Neural-network predictions (not simulated directly)

Q: What does ML-PBEsol give for GaFeSe [R-3m]?
A: The predicted Eg^SOC is 0.0 eV.

Q: What does ML-HSE06 give for FeBiSb3F15 [Cmmm]?
A: The predicted Eg^SOC is 3.3 eV.

Q: What does ML-HSE06 give for ordered Cs0.25Rb0.5Li0.25Cl [R3m]?
A: The predicted Eg^SOC is 6.0 eV.

Task: estimate the ML-r²SCAN+U result for Cr3W(PO4)6 [P1].
Answer: predicted Eg^SOC 0.2 eV

Task: estimate the ML-HSE06+D3 result for cadmium selenide [F-43m].
Answer: predicted Eg^SOC 1.5 eV

Task: estimate the ML-r²SCAN result for Zr2Cu6Sn4O17 [Cmm2].
Answer: predicted Eg^SOC 0.1 eV

Q: What does ML-r²SCAN+rVV10 give for KSbH2Cl8 [P-1]?
A: The predicted Eg^SOC is 2.4 eV.

Q: What does ML-r²SCAN give for UNCl [P4/nmm]?
A: The predicted Eg^SOC is 0.0 eV.

Task: estimate the ML-HSE06 result for La9In3Si2S9O13 [P-1].
Answer: predicted Eg^SOC 3.5 eV

Task: estimate the ML-r²SCAN result for Zr4AlC2 [P6_3/mmc].
Answer: predicted Eg^SOC 0.0 eV

Task: estimate the ML-HSE06 result for SmOAt [I4_122] (remark: 4f levels left out).
Answer: predicted Eg^SOC 3.0 eV

Q: What does ML-r²SCAN+rVV10 give for CaLaAuSe3 [Cmcm]?
A: The predicted Eg^SOC is 1.4 eV.

Q: What does ML-HSE06 give for Sc2NbO5 [P1]?
A: The predicted Eg^SOC is 1.6 eV.

Task: estimate the ML-r²SCAN+rVV10 result for RbYSrSe3 [P2_1/m].
Answer: predicted Eg^SOC 2.2 eV

Task: estimate the ML-r²SCAN result for RaSi2Ge3SeS7 [Ibam].
Answer: predicted Eg^SOC 2.1 eV

Q: What does ML-r²SCANh give for Cu2Mg28BaCoO32 [Cmmm]?
A: The predicted Eg^SOC is 2.0 eV.

Q: What does ML-r²SCAN give for YMnS [P4/nmm]?
A: The predicted Eg^SOC is 0.0 eV.

Task: estimate the ML-HSE06 result for Si3Se2S4 [Fdd2].
Answer: predicted Eg^SOC 3.6 eV

Task: estimate the ML-HSEsol result for ZnInB2SbTeS3 [P2_1/c].
Answer: predicted Eg^SOC 1.4 eV

Task: estimate the ML-r²SCAN result for Sc6IrCa2 [Immm].
Answer: predicted Eg^SOC 0.0 eV

Task: estimate the ML-r²SCAN+U result for K2Pu2O7 [Imma].
Answer: predicted Eg^SOC 0.7 eV

Task: estimate the ML-r²SCAN+rVV10 result for ReSn3Pt3Au2 [P1].
Answer: predicted Eg^SOC 0.0 eV

Task: estimate the ML-r²SCANh result for GeCu16Zn7Si8Se32 [Cm].
Answer: predicted Eg^SOC 1.4 eV